Rough figures, taken from calculations and perturbed at random

## m-HfO2, S occupying one O site next to the Si-on-Hf substitution
approximate HSE06 results
remark: a level of S_O–Si_Hf may be missing
neutral complex dissociation energy: 2.69 eV